crystal  space group  method  r2SCAN+SOC band gap [eV]
Br6 Fe1 Sr2  P-3, no. 147  ML-r2SCAN+SOC  1.91